Provenance: each value below was estimated by a machine-learned model emulating the named method, and none was calculated or measured. Some random noise has been added.

The ML-predicted HSE06 data give the interstitial-to-cluster binding energy for an extra Zn atom between lattice sites added to a vacancy decorated with four Al on adjacent substitutional sites in Si (remark: all defects neutral) as 2.0 eV.
For an interstitial Cu atom trapped by a vacancy decorated with four P on adjacent substitutional sites in germanium, the interstitial binding energy (relative to the existing neutral cluster and a distant neutral interstitial, positive if bound) at the ML-predicted HSE06 level of theory is about 3.9 eV.
Property: neutral-interstitial binding energy; system: the defect in Ge (Fd-3m) made by adding B at an interstitial site to a single SbV defect; ML-predicted HSE06 value: 5.1 eV.
Here the neutral binding energy (referenced to the two isolated neutral defects, positive if pairing is favoured) for C substituting for Ge as a nearest neighbour of Cr on the Si sublattice in SiGe is given by ML-predicted HSE06 as 1.38 eV.
The entry for one Ni atom in an interstitial position directly beside O at a site normally held by Si in silicon records the ML-predicted HSE06 binding energy (drop in energy from two distant neutral defects to one neutral pair) as about 1.9 eV.
With ML-predicted HSE06, the pair binding energy (neutral charge states, negative if unbound) for the first-neighbour pair formed by the Mn interstitial and substitutional Ru on the Ge site in SiGe is 1.93 eV.
